Estimates for ideal, clean interfaces

Q: What does surrogate r2SCAN+rVV10 give for SnO2(100) (P42/mnm) with a Cu2HgSiS4(110) (Pmn21) overlayer?
A: The work of separation is 0.39 J/m².

Q: What does surrogate r2SCAN+rVV10 give for K2PtCl6(100) (Fm-3m) with a BaNiO3(11-20) (P63/mmc) overlayer?
A: The work of separation is 0.54 J/m².

Task: estimate the surrogate r2SCAN+rVV10 result for Fm-3m LaS(100) on Pnma Ru4Si3(001).
Answer: work of separation 2.45 J/m²

Q: What does surrogate r2SCAN+rVV10 give for GeSe(001) (Pnma) with a SrN2O6(110) (Pa-3) overlayer?
A: The work of separation is 0.19 J/m².

Q: What does surrogate r2SCAN+rVV10 give for W2C(101) (Pbcn) with a NbAs(101) (I41md) overlayer?
A: The work of separation is 4.05 J/m².

Task: estimate the surrogate r2SCAN+rVV10 result for CdP2(100) (Pna21) with a MoO3(100) (Pnma) overlayer.
Answer: work of separation 0.7 J/m²

Q: What does surrogate r2SCAN+rVV10 give for P42/mnm MoO2(100) on Fm-3m Ar(110) (remark: this method failed a lab check: work of separation)?
A: The work of separation is 0.17 J/m².

Task: estimate the surrogate r2SCAN+rVV10 result for KI(100) (Fm-3m) with a TiSi2(010) (Cmcm) overlayer (remark: this method failed a lab check: work of separation).
Answer: work of separation 0.52 J/m²